Output of a DFT surrogate for real and hypothetical materials (not first-principles results)

We ran ML-r2SCAN+rVV10 on a neutral vacancy on the phosphorus sublattice in P2H6ClCuN7 (P2_1/c, No. 14) (P-rich growth conditions) and found that its formation energy before relaxation is 14.0 eV.
We ran ML-r2SCAN+rVV10 on a neutral vacancy on the silicon sublattice in GaSi2As (I-42d, No. 122) (Si-rich growth conditions) and found that its formation energy before relaxation is 3.40 eV.
When a neutral vacancy on the sulfur sublattice in RuS2 (P-3m1, No. 164) (S-rich growth conditions) is calculated with ML-r2SCAN+rVV10, the formation energy before relaxation is 3.03 eV.
When a neutral vacancy on the titanium sublattice in NbTi3P2 (I4mm, No. 107) (Ti-rich growth conditions) is calculated with ML-r²SCAN, the formation energy before relaxation is 2.35 eV.
When a neutral vacancy on the nitrogen sublattice in Hf4TiN4 (I4/m, No. 87) (N-rich growth conditions) is calculated with ML-r²SCAN, the formation energy before relaxation is 4.01 eV.
We ran ML-r2SCAN+rVV10 on a neutral vacancy on the indium sublattice in chalcopyrite InGaAs2 (In-rich growth conditions) and found that its formation energy before relaxation is 4.24 eV.
We ran ML-r²SCAN on a neutral Te vacancy in IrTe (P63/mmc) (Te-rich) and found that its formation energy before relaxation is 2.74 eV.
We ran ML-r²SCAN on a neutral Ir vacancy in BaIrO3 (C2/c) (Ir-rich) and found that its formation energy before relaxation is 2.80 eV.
When a neutral vacancy on the aluminum sublattice in Sr3Al2Ag4 (C2/m, No. 12) (Al-rich growth conditions) is calculated with ML-r²SCAN, the formation energy before relaxation is 1.30 eV.
We ran ML-r²SCAN on a neutral vacancy on the lanthanum sublattice in La2NbGa3 (Pmm2, No. 25) (La-rich growth conditions) and found that its formation energy before relaxation is 3.55 eV.
When a neutral vacancy on the oxygen sublattice in LaInCu2O2Te2 (P4mm, No. 99) (O-rich growth conditions) is calculated with ML-r²SCAN, the formation energy before relaxation is 5.3 eV.
When a neutral vacancy on the strontium sublattice in Sr3V3Ga2Si3 (Immm, No. 71) (Sr-rich growth conditions) is calculated with ML-r²SCAN, the formation energy before relaxation is 2.73 eV.